Surrogate-model predictions

crystal & space group & case & method & result \\
\hline
bixbyite In2O3 & - & Sr_int in the +2 charge state & ML-predicted r2SCAN & kinetic barrier to long-range diffusion 1.73 eV \\
TaC & Fm-3m & Mg substituting C and migrating via a C vacancy, rock-salt & ML-predicted r2SCAN & migration barrier 4.31 eV \\
GaP & F-43m & B migration by the vacancy mechanism, zinc-blende, on Ga's site, paired with a vacancy of Ga, charge -3 & ML-HSE06 & migration barrier 2.42 eV \\
ZrO2 & P42/nmc & interstitial Al diffusion, tetragonal, charge +3 & ML-predicted HSE06 & migration barrier 1.93 eV \\
Al2O3 & - & vacancy-assisted Ag on Al sites (with V_Al), q = -5, θ-phase & ML-HSE06 & diffusion barrier 2.28 eV \\
AlN & - & Fe interstitial [+3], wurtzite & ML-estimated HSE06 & migration energy 2.11 eV \\
MoS2 & - & +2 state of the interstitial Ru atom, bulk 2H & ML-predicted r2SCAN & rate-limiting migration barrier 1.37 eV \\
TiSi2 & - & Nb(Si) diffusing via V(Si), C54 & estimated r2SCAN & long-range migration barrier 1.54 eV \\
NiSi2 & Fm-3m & vacancy-assisted Ga on Si sites (with V_Si), fluorite-type & estimated r2SCAN & long-range migration barrier 1.74 eV \\
HfO2 & - & B_Hf with a neighbouring V_Hf [-5], polar orthorhombic & estimated HSE06 & long-range migration barrier 2.18 eV \\
LaAlO3 & - & diffusing H interstitials carrying total charge +1, rhombohedral & ML-r2SCAN & kinetic barrier to long-range diffusion 0.48 eV \\
CaF2 & - & Ni_Ca bound to a nearest-neighbour Ca vacancy in charge state -1, fluorite-type & estimated r2SCAN & migration energy 2.07 eV \\
WSe2 & P63/mmc & Pd migration by the interstitial mechanism, bulk 2H, charge 0 & estimated HSE06 & rate-limiting migration barrier 1.06 eV \\
SiO2 & P3221 & migration of interstitial phosphorus, α-quartz, charge +3 & surrogate r2SCAN & migration barrier 1.11 eV \\
diamond & - & Ag_C–V_C complex with charge -1 & ML-estimated HSE06 & diffusion barrier 9.82 eV \\
Si & Fd-3m & Mg migration by the interstitial mechanism, diamond-cubic, charge 0 & ML-estimated HSE06 & migration barrier 1.27 eV \\
MgO & - & +3 state of substitutional Cl on the O sublattice diffusing with a O vacancy, rock-salt & ML-predicted r2SCAN & kinetic barrier to long-range diffusion 2.27 eV \\
LiTaO3 & R3c & migration of interstitial Co, rhombohedral, charge 0 & estimated HSE06 & kinetic barrier to long-range diffusion 0.81 eV \\
TiO2 & I41/amd & vacancy-mediated As diffusion, anatase, on O's site, paired with a vacancy of O, charge +1 & ML-predicted HSE06 & migration barrier 2.2 eV \\
germanium & - & +2 state of Nb_i & ML-r2SCAN & kinetic barrier to long-range diffusion 1.52 eV \\
CdTe & F-43m & W_Cd-V_Cd pair, q = -2, zinc-blende & estimated r2SCAN & migration enthalpy 1.57 eV \\
HfSiO4 & - & As atom at an interstitial site in charge state 0, zircon-type & estimated HSE06 & diffusion barrier 0.54 eV \\
hexagonal SiC & P6_3mc, #186 & vacancy-mediated vanadium diffusion on the C sublattice, 4H, q=+1 & estimated r2SCAN & migration barrier 4.23 eV \\
SiGe & F-43m & interstitial vanadium diffusion, ordered zinc-blende, +2 charge state & estimated HSE06 & migration barrier 1.47 eV \\